Approximate values from a learned model for possibly hypothetical materials:

ML-r2SCAN+rVV10 gives a tetragonal YSi2(101)/cubic BN(110) junction (remark: this method failed a lab check) a work of separation of 1.0 J/m².
ML-r²SCAN gives PrCdSbO(100) surface (P4/nmm) (remark: 4f levels left out) an ionization energy of 3.6 eV.